Machine-learning estimates for possibly hypothetical materials (not calculations).

We ran ML-DFT-r2SCAN on SrPt₅Ge₂ (101) in Immm and found that its vacuum work function is 3.71 eV.

When Sc3Zn3O in Fd-3m is calculated with ML-DFT-r2SCAN, the incompressibility is 107 GPa.